Estimates for ideal, clean interfaces

| compound | method | remark | work of separation [J/m²] |
|---|---|---|---|
| Cmcm VB(001) on Fm-3m CsH(100) | estimated r²SCAN+rVV10 | this method failed a lab check: work of separation | 0.8 |
| hexagonal ZrB2(10-11) with a hcp Tl(0001) overlayer | estimated r²SCAN+rVV10 | - | 1.6 |
| trigonal Se(10-10) with a hexagonal WC(11-20) overlayer | estimated r²SCAN+rVV10 | this method failed a lab check: work of separation | 2.8 |
| chalcopyrite CuInTe2(103) with a hexagonal WS2(0001) overlayer | estimated r²SCAN+rVV10 | - | 0.2 |
| cubic YPd3(111) with a hexagonal Hf2S(0001) overlayer | estimated r²SCAN+rVV10 | - | 3.8 |
| rhombohedral PdCoO2(0001) with a cubic TiRu(100) overlayer | estimated r²SCAN+rVV10 | - | 5.9 |
| cubic SrF2(110) with a L21 Co2FeAl(110) overlayer | estimated r²SCAN+rVV10 | this method failed a lab check: work of separation | 0.7 |
| P4/nmm ZrS(001) on P4/nmm BiOF(001) | estimated r²SCAN+rVV10 | this method failed a lab check: work of separation | 1.1 |
| cubic TiW(110) [bcc (110)] with a hexagonal TaS2(0001) overlayer | estimated r²SCAN+rVV10 | - | 2.9 |
| R-3m NaYS2(10-14) on Pm-3m ScF3(100) | estimated r²SCAN+rVV10 | - | 0.9 |
| rhombohedral RbHoS2(0001) with an orthorhombic HfTe5(010) overlayer | estimated r²SCAN+rVV10 | this method failed a lab check: work of separation | 0.3 |
| P42/ncm AuBr(001) on P-4m2 AlInAs2(001) [zincblende (100)] | estimated r²SCAN+rVV10 | - | 0.4 |
| cubic ZnAl2O4(100) with a CsCl-type PrCd(110) overlayer | estimated r²SCAN+rVV10 | this method failed a lab check: work of separation | 2.7 |
| Pt(001)/Mo5Si3(101) stack | estimated r²SCAN+rVV10 | this method has passed no lab check, and failed one on pairs that react | 4.7 |
| tetragonal SrTiN2(001) with a hexagonal LaGa2(10-12) overlayer | estimated r²SCAN+rVV10 | this method failed a lab check: work of separation | 1 |
| P4/mmm TaRu(111) on P4/nmm Bi2OS2(001) | estimated r²SCAN+rVV10 | this method failed a lab check: work of separation | 2.5 |